Machine-learning estimates, not calculations

crystal  method  remark  work of separation W_sep [J/m^2]
orthorhombic TiGe₂(111) grown on hexagonal VB₂(101̄2)  surrogate r²SCAN+rVV10  -  3.16
P42/mnm CoGa3(001) on I41md NbAs(101)  surrogate r²SCAN+rVV10  -  2.59
tetragonal Ta₅Ge₃(110) grown on orthorhombic NiSi(111)  surrogate r²SCAN+rVV10  -  4.02
orthorhombic HfSi(001) grown on orthorhombic Ba₂ZnSb₂(010)  surrogate r²SCAN+rVV10  this method failed a lab check: work of separation  0.92
A15 Nb₃Au(100) grown on orthorhombic CrB(010)  surrogate r²SCAN+rVV10  -  4.66
P-3m1 SrZn2P2(0001) on F-43m ZnSe(111)A  surrogate r²SCAN+rVV10  -  0.89
tetragonal MoO₂(101) grown on tetragonal W₅Si₃(101)  surrogate r²SCAN+rVV10  -  3.27
cubic YIr₂(100) grown on hexagonal Pt₂Ge(101̄0)  surrogate r²SCAN+rVV10  -  3.58
orthorhombic PbZrO₃(011) grown on tetragonal MnF₂(101)  surrogate r²SCAN+rVV10  -  0.87
orthorhombic Rb₂Se₃(110) grown on cubic GaAs(111)B  surrogate r²SCAN+rVV10  -  0.62
cubic Laves phase YNi₂(111) grown on trigonal BaMg₂Bi₂(0001)  surrogate r²SCAN+rVV10  this method failed a lab check: work of separation  2.09
trigonal BaMg₂Sb₂(0001) grown on cubic GaAs(110)  surrogate r²SCAN+rVV10  -  0.66